Machine-learning estimates, not calculations

monoclinic HfO2 (P21/c), interstitial Li next to interstitial N / surrogate HSE06 (remark: shallow levels aren't counted) / location of ε(+2/0) above the valence band edge: 2.24 eV
tetragonal SrTiO3, diffusing W interstitials in charge state +4 / ML-estimated r2SCAN / rate-limiting migration barrier: 2.53 eV
silicon, Li_i interstitial beside N at a Si site / surrogate HSE06 / binding energy (positive if they attract) (between neutral defects): 1.45 eV
GaAs (F-43m), Cu on interstitial sites with charge +2, zinc-blende / estimated r2SCAN / migration barrier: 0.35 eV
alpha-Al2O3 (R-3c), Cd_Al-Co_i complex / estimated HSE06 / binding energy (positive if they attract) (Fermi level at the conduction band's bottom): 0.17 eV
4H-SiC (P63mc), Te on the C site beside a Si_C substitution / estimated HSE06 / binding energy (positive if they attract) (Fermi level at the valence band's top): -0.32 eV
wurtzite ZnO (P63mc), I on O's site next to Sn on Zn's site / ML-estimated HSE06 / binding energy (positive if they attract) (between neutral defects): -0.36 eV
rutile SnO2, complex of substitutional beryllium on the tin sublattice and antimony on the tin site / estimated HSE06 (remark: shallow levels aren't counted) / (0/-1) level measured from the valence band maximum: 1.09 eV
InGaZnO4 (P2/m), B_Ga-Y_In complex, an ordered alloy / ML-predicted HSE06 / stabilization energy of the pair in B_Ga(+1) + Y_In(0) → B_Ga–Y_In(+1): 0.26 eV
β-Si3N4, Ga in place of one Si atom beside Al replacing a Si atom / ML-predicted HSE06 / binding energy (Fermi level at the valence band's top): 0.31 eV
Ga2O3 (C2/m), migration of interstitial P, β-phase, charge +1 / surrogate r2SCAN / kinetic barrier to long-range diffusion: 1.06 eV
zinc-blende GaP, Ca on Ga's site next to P on Ga's site / surrogate HSE06 (remark: shallow levels aren't counted) / ε(0/-1) referenced to the valence band edge: 1.62 eV
HfZrO4 (Pc), Cu on Hf's site next to Ta on Zr's site, an ordered alloy / surrogate HSE06 / binding energy (positive if they attract) (Fermi level at the host's own trapped hole's level): 0.13 eV
La2O3 (P-3m1), arsenic migration by the vacancy mechanism, hexagonal, on O's site, paired with a vacancy of O, charge -1 / ML-estimated r2SCAN / hopping barrier for long-range diffusion: 2.77 eV
AlAs (F-43m), W_Al + V_Al complex in the -2 charge state, zinc-blende / surrogate r2SCAN / migration energy: 2.25 eV
rutile GeO2, vacant Ge site directly beside the Cu_i defect / ML-HSE06 / association energy for v_Ge(-3) + Cu_i(+1) → v_Ge–Cu_i(-2): 4.74 eV
BeO (P63mc), interstitial In diffusion, wurtzite, charge +1 / ML-r2SCAN / migration barrier: 1.09 eV
bixbyite In2O3, extra, interstitial beryllium atom paired with a Cr_i interstitial / ML-estimated HSE06 / binding energy (positive if they attract) (Be_i(+2) + Cr_i(+2) → Be_i–Cr_i(+4)): -1.06 eV
bulk 2H-WSe2, Sn_i carrying total charge 0 / ML-HSE06 / migration enthalpy: 1.11 eV
monoclinic ZrO2 (P21/c), Y_Zr-O_i complex / ML-predicted HSE06 / binding energy of the +2 complex: 0.77 eV
α-quartz SiO2 (P3221), P-on-O substitution and C occupying one Si site side by side / estimated HSE06 / binding energy of the complex formed via C_Si(+1) + P_O(+2) → C_Si–P_O(+3): 3.72 eV
w-AlN, Ge-on-Al substitution paired with one C atom in an interstitial position at nearest-neighbour distance / ML-HSE06 (remark: shallow levels aren't counted) / energy of the 0/-1 transition above the valence band top: 3.27 eV
bixbyite Y2O3, Cl in interstitial configuration carrying total charge +3 / ML-estimated r2SCAN / hopping barrier for long-range diffusion: 2 eV
zinc-blende ZnTe, Br substituting Te and migrating via a Te vacancy carrying total charge -1 / ML-estimated r2SCAN / migration enthalpy: 2.15 eV